# Approximate values from a learned model for real and hypothetical materials (not simulated directly)

Formula & Space group & System & Functional & Remark & Result \\
\hline
(100)-oriented BaTb2O4 surface & Pnma, no. 62 & from the bulk band edges & ML-HSE06 & 4f levels left out & IP 3.9 eV \\
ordered Al2.5In0.5S4 & R-3c, no. 167 & - & ML-r2SCAN, quasi-harmonic to first order & - & direction-averaged linear expansion coefficient αL(300 K) computed with the r2SCAN functional 13 ppm/K \\
Al(111) on a zircon-structured ZrSiO4(101) substrate & - & - & ML-r2SCAN+rVV10 with HSE06 band edges & - & n-type barrier height 1.9 eV \\
V2MoMn3 & P4/mmm, no. 123 & - & ML-r²SCAN & - & predicted band gap 0.0 eV \\